Machine-learning estimates, not calculations

1. zinc-blende GaP (space group F-43m), Cu_i interstitial beside a Si atom occupying a Ga site: surrogate HSE06 binding energy (positive if they attract) (between neutral defects) 1.28 eV
2. monoclinic HfO2, vacancy of O next to interstitial Li: estimated HSE06 charge-conserving binding energy for v_O(-1) + Li_i(+1) → v_O–Li_i(0) 1.24 eV
3. bulk 2H-MoS2, nearest-neighbor pair of a S_Mo substitution and O in place of one S atom: ML-estimated HSE06 (remark: shallow levels aren't counted) E_C − ε(0/-1) 0.58 eV
4. HfZrO4 (space group Pc), Na occupying one Zr site adjacent to Si occupying one Zr site, an ordered alloy: ML-predicted HSE06 (remark: shallow levels aren't counted) E(0/-1) − E_VBM 0.96 eV
5. rutile GeO2, F in place of one O atom paired with Te at an O site: ML-HSE06 pair binding energy for a Fermi level at the conduction band's bottom 0.42 eV
6. 4H-SiC (space group P63mc), complex of S on the Si sublattice and N substituting for C at nearest-neighbour separation: ML-predicted HSE06 neutral binding energy 1.55 eV
7. wurtzite GaN, nearest-neighbor pair of strontium in place of one gallium atom and substitutional boron on the gallium sublattice: ML-estimated HSE06 (remark: shallow levels aren't counted) location of ε(+1/0) above the valence band edge 0.3 eV
8. hexagonal La2O3, one W atom in place of a host La atom in the first coordination shell of one Al atom in place of a host La atom: ML-HSE06 (remark: shallow levels aren't counted) energy of the 0/-1 transition above the valence band top 4.48 eV
9. wurtzite AlN, As-on-N substitution in the first coordination shell of the Ca-on-Al substitution: ML-estimated HSE06 binding energy of the complex formed via As_N(+3) + Ca_Al(+1) → As_N–Ca_Al(+4) 2.55 eV
10. alpha-Al2O3 (space group R-3c), interstitial Be in the first coordination shell of a single Cu atom replacing Al: ML-HSE06 pair binding energy at total charge -2 0.75 eV
11. alpha-SnO, Mo_Sn-Li_i pair: ML-predicted HSE06 binding energy at E_F = the conduction band's bottom 0.16 eV
12. HfSiO4 (space group I41/amd), Cu at a Hf site beside Cu substituting for Hf: ML-HSE06 binding energy of the -2 complex 0.83 eV
13. α-quartz SiO2, Te-on-O substitution and P on the O sublattice side by side: ML-predicted HSE06 binding energy (positive if they attract) (P_O(+1) + Te_O(0) → P_O–Te_O(+1)) 1.86 eV
14. diamond cubic Si (space group Fd-3m), vanadium at a substitutional site next to Cl at an interstitial site: ML-hybrid DFT (HSE06) (remark: shallow levels aren't counted) transition level above valence band (+2/+1) 0.11 eV
15. zinc-blende CdTe, V_Te defect and substitutional Sn on the Cd site on neighbouring sites: surrogate HSE06 reaction energy gain for Sn_Cd(0) + v_Te(+2) → Sn_Cd–v_Te(+2) 0.64 eV
16. zinc-blende AlAs, Mo on the Al site paired with a Al vacancy, q = 0: ML-estimated HSE06 migration barrier 2.18 eV
17. zinc-blende InP, Hf at a site normally held by In immediately neighbouring P at an interstitial site: ML-predicted HSE06 (remark: shallow levels aren't counted) (+1/0) level measured from the valence band maximum 0.69 eV
18. rutile SnO2 (space group P42/mnm), vacancy on the O site beside Ti replacing a Sn atom: estimated HSE06 energy released by the reaction Ti_Sn(0) + v_O(0) → Ti_Sn–v_O(0) 0.01 eV
19. wurtzite BeO, V_O defect directly beside the Ti_Be substitutional defect: surrogate HSE06 (remark: shallow levels aren't counted) -1/-2 thermodynamic level (from VBM) 7.48 eV
20. zinc-blende GaAs, Li_Ga substitutional defect immediately neighbouring the O interstitial: ML-estimated HSE06 binding energy of the pair in charge state 0 0.86 eV
21. Ga2O3 (space group C2/m), vacancy-assisted Cu on Ga sites (with V_Ga) in the -4 charge state, β-phase: ML-r2SCAN migration energy 1.96 eV
22. cuprite Cu2O, substitutional Sn on the Cu site with substitutional Mo on the Cu site as its nearest neighbour: ML-estimated HSE06 binding energy with the Fermi level at the valence band's top -0.47 eV
23. diamond-cubic Ge (space group Fd-3m), first-neighbour pair formed by Zn occupying one Ge site and the Zn_Ge substitutional defect: estimated HSE06 binding energy of the pair in charge state -2 -0.26 eV
24. wurtzite ZnO (space group P63mc), Sb on Zn's site next to interstitial N: ML-HSE06 (remark: shallow levels aren't counted) transition level above valence band (+1/0) 2.12 eV
25. TaC (space group Fm-3m), In migration by the vacancy mechanism, rock-salt, on Ta's site, paired with a vacancy of Ta: surrogate r2SCAN migration barrier 5.06 eV
26. monoclinic ZrO2, barium substituting for zirconium next to hafnium substituting for zirconium: ML-HSE06 reaction energy gain for Ba_Zr(0) + Hf_Zr(0) → Ba_Zr–Hf_Zr(0) 0.04 eV
27. bulk hexagonal BN, W in place of one B atom beside C on the B site: surrogate HSE06 binding energy with the Fermi level at mid-gap -0.16 eV
28. zinc-blende ZnSe, F on the Se site paired with N at a Se site: ML-HSE06 binding energy associated with F_Se(+1) + N_Se(-1) → F_Se–N_Se(0) 0.53 eV
29. InGaZnO4 (space group P2/m), Mg substituting for In adjacent to substitutional Ta on the Ga site, an ordered alloy: ML-estimated HSE06 defect-pair binding energy for Mg_In(-1) + Ta_Ga(+2) → Mg_In–Ta_Ga(+1) 0.7 eV
30. YF3, diffusing Au interstitials in the -1 charge state, orthorhombic: ML-predicted r2SCAN hopping barrier for long-range diffusion 0.94 eV
31. fluorite-type calcium difluoride, diffusion of interstitial vanadium, q = 0: ML-HSE06 migration barrier 1.43 eV